Surrogate-model predictions for possibly hypothetical materials

With ML-r²SCAN+rVV10, we obtain for cubic ZrO₂ (110) covered by SiGe (110) (remark: this method failed a lab check) a W_sep of 1.6 J/m².
Calculations on Ge₂Sb₂Te₅ (0001) covered by Rb₂O (111) with ML-r²SCAN+rVV10 (remark: this method failed a lab check) yield a W_sep of 0.4 J/m².
Calculations on R-3m KPrS2(10-14) on R-3m Sr3V2O8(0001) with ML-r²SCAN+rVV10 (remark: this method failed a lab check) yield a W_sep of 0.7 J/m².
With ML-r²SCAN+rVV10, we obtain for R-3m TlSbTe2(0001) on Pna21 MgSiN2(010) (remark: this method failed a lab check) a W_sep of 0.4 J/m².